ML-HSE06 predicts that manganese copper platinum oxide (Mn2Cu12PtO15) (Iba2) has a predicted smallest direct gap of 1.6 eV. ML-r2SCAN+rVV10 gives Pnma ThS2(001) on Pnma SnSe(100) a dipole potential step across the interface of 0.3 eV.